monolayer MoSe2 in contact with Cu3Au(111) by ML-r2SCAN+rVV10 → ideal work of separation (unrelaxed) 0.79 J/m2
amorphous SiO2/HfO2 with an oxide layer of 75% Ga and 25% C by ML-DFT (r2SCAN) (remark: a learned potential made the glass; this method failed a lab check; the HfO2 is largely crystalline) → threshold voltage shift 0.055 V
amorphous niobium (density 2.484 g/cm³) by ML-r2SCAN+rVV10 (remark: a learned potential made the glass) → ΔE_f 0.26 eV atom⁻¹
huebnerite MnWO4, (0 1 1)-oriented surface, from the bulk band edges by ML-hybrid DFT (HSE06) → E_vac − E_VBM 5.91 eV
V8Fe6Si3Te (Pmma) by ML-DFT (r2SCAN) → modulus of elasticity in shear 81 GPa
Ca2AuAl8 (P4/mmm) by ML-DFT (r2SCAN) → Drude plasma frequency 5.11 eV
PdSi(011) (MnP structure) covered by Rh(111) by ML-r2SCAN+rVV10 (remark: this method failed a lab check) → work of interfacial separation per unit area 4.06 J/m2
ordered Sn1.5Ge1.5N4 (R-3m), (0001)-oriented surface by ML-DFT (r2SCAN) → E_vac − E_VBM 6.05 eV
monolayer arsenene in contact with Zn(10-10) by ML-r2SCAN+rVV10 → ideal work of separation (unrelaxed) 0.41 J/m2
monolayer WSi2N4 in contact with Ta(110) by ML-r2SCAN+rVV10 → ideal work of separation (unrelaxed) 0.34 J/m2
bilayer HfTe3 by ML-r2SCAN+rVV10 (remark: this method failed a lab check) → separation work 0.381 J/m2
Cu3Pd3Ge (Imm2) by ML-DFT (r2SCAN) → estimated band gap 0.00 eV
Lu3SnC (Pm-3m) by ML-hybrid DFT (HSE06) → estimated band gap 0.00 eV
V5NiPt4 (P4/mmm), (1 0 0)-oriented surface by ML-DFT (r2SCAN) → specific surface energy 2.54 J/m2
InTa2F11 (Ibam) by ML-DFT (r2SCAN) → m_h* 3.8 m0
PrCo2Ge2 (I4/mmm), (1 1 0)-oriented surface by ML-RPBE → E_ads(N) from RPBE 0.01 eV
Ba2SrCaSb4 (Amm2) by ML-DFT (r2SCAN) → estimated band gap 0.00 eV
monolayer h-BN in contact with Nb(100) by ML-r2SCAN+rVV10 with HSE06 band edges (remark: this method failed a lab check) → n-type SBH 1.64 eV
amorphous Zn7Te93 by ML-r2SCAN+rVV10 (remark: a learned potential made the glass) → mass density ρ_m 5.72 g/cm^3
MgGa4Se2S5 (Imm2), at 300 kelvin by ML-r2SCAN+rVV10 → isotopically pure lattice thermal conductivity 10.7 W/mK
PrFeTe (F-43m) by ML-hybrid DFT (HSE06) (remark: 4f levels left out) → estimated band gap 0.05 eV
KTaO3/AgSbO3 grown on Sr0.5Ca0.5TiO3(001) by an ML model of a dielectric-dependent hybrid + SOC (remark: this method failed a lab check) → ΔE_v (KTaO3 relative to AgSbO3) -0.91 eV
interface between Ta and 3C-SiC(110) by ML-DFT (r2SCAN) → specific interfacial energy 1.51 J/m2
β-Al0.25Ga1.75O3/β-Ga2O3 grown on β-Al1.25In0.25Ga0.5O3(001) by an ML model of a dielectric-dependent hybrid + SOC (remark: this method failed a lab check) → ΔE_v (β-Al0.25Ga1.75O3 relative to β-Ga2O3) 0.00 eV
AgTaO3/NaNbO3 grown on PbSnO3(001) by an ML model of a dielectric-dependent hybrid + SOC (remark: this method failed a lab check) → ΔE_c (NaNbO3 relative to AgTaO3) -0.58 eV
Fd-3m ScNi2(111) on an I4/mmm Ba2ZrO4(001) substrate by ML-r2SCAN+rVV10 (remark: this method failed a lab check) → interface separation energy 1.49 J/m2
P6_3/mmc Ti3Al(0001) on Pmc2_1 AlInN2(010) [wurtzite (10-10)] by ML-r2SCAN+rVV10 with HSE06 band edges (remark: this method failed a lab check) → n-type SBH 0.40 eV
CrAsO4 (Pmm2), vacancy-mediated Cr self-diffusion, ion charge: 2, path: the easiest by ML-r2SCAN on a learned potential's paths → activation barrier for hopping 3.04 eV
I4mm BaSrTi2O6(100) [perovskite (110)] on top of P4_2/mnm TiO2(100) by ML-r2SCAN+rVV10 with HSE06 band edges → ΔE_v (BaSrTi2O6 relative to TiO2) -0.27 eV
Os3Ti on a-HfO2 by ML-DFT (r2SCAN) (remark: a learned potential made the glass; this method failed a lab check) → gate electrode EWF 4.14 eV
a-Be0.6Sn0.4O1.4 gate dielectric on 4H-SiC by ML-r2SCAN with hybrid band edges (remark: a learned potential made the glass; this method failed a lab check) → ΔE_c (Be0.6Sn0.4O1.4 relative to 4H-SiC) -0.89 eV
SrZnSn2As4 (I-4) by ML-DFT (r2SCAN) → estimated band gap 0.12 eV